# Neural-network predictions for known or invented materials

Within ML-DFT (r2SCAN), Pd$_{9}$Cu$_{2}$Te (P4/mmm, No. 123) is found to have a predicted band gap of 0.00 eV. Within ML-r²SCAN+rVV10 with HSE06 band edges, the Re (0001)–LiGaO$_{2}$ (100) (β-NaFeO2 type) interface is found to have an electron barrier of 1.60 eV.